1. Fe(110) on LiTaO3(11−20) (lithium niobate structure): ML-r2SCAN+rVV10 with HSE06 band edges n-type SBH 1.28 eV